At the ML-r²SCAN level, SrSnWO6 (P312) (remark: without LO-TO splitting) shows a maximum zone-center phonon frequency (no LO-TO splitting) of 755 cm-1.
According to ML-r2SCAN+rVV10, triclinic C13H14FIN2 (P-1) has a me* of 6.1 m0.
According to ML-HSE06 + SOC, Zn0.875Mg0.125S0.4375Se0.3125Te0.25/In0.75Ga0.25As0.875P0.125 on In0.9375Ga0.0625P(001) (remark: this method failed a lab check) has a valence-band edge of the first layer above that of the second layer of -0.64 eV.
According to ML-r2SCAN+rVV10 with HSE06 band edges, the H(i) defect in triclinic ordered GeSe0.75S0.25 (P-1) (in the growth regime where the defect forms most readily) (remark: further charges may be stable) has a formation energy (EF = Eg/2) of 1.57 eV.
According to ML-HSE06 + SOC, CdS/GaP0.5Sb0.5 on InP(001) (remark: this method failed a lab check) has a valence-band edge of the first layer above that of the second layer of -1.64 eV.
According to ML-r2SCAN+rVV10, RaTiGeO5 (C2/c) has a predicted band gap of 2.98 eV.
At the ML-r2SCAN+rVV10 level, the (010) orthorhombic K2NaAlP2 surface (Ibam) shows a valence band maximum below the vacuum level of 1.85 eV.
At the ML-r²SCAN level, glassy Co0.46Fe0.21Sc0.16B0.17 (remark: a learned potential made the glass; the modulus is about 15% above a fully relaxed glass's) shows a Young's modulus E of 138 GPa.